Machine-learning estimates, not calculations

According to surrogate HSE06, Re on Ga's site next to Sr on Ga's site in zinc-blende GaAs (F-43m) has a pair binding energy for Fermi energy at mid-gap (energy released on pairing) of 0.44 eV.